Surrogate-model predictions

## tetragonal YSi2(001)/K2PtCl4(111) interface
estimated r²SCAN+rVV10 results
remark: this method failed a lab check: work of separation
work of separation: 0.38 J/m2

## LiGa(111)/B(10-11) interface
estimated r²SCAN+rVV10 results
remark: this method failed a lab check: work of separation
work of separation: 2.38 J/m2

## Be(0001)/diamond-type C(110) interface
estimated r²SCAN+rVV10 results
remark: this method failed its lab check
work of separation: 3.91 J/m2

## TiAl3(101)/Sn(100) interface
estimated r²SCAN+rVV10 results
work of separation: 2.06 J/m2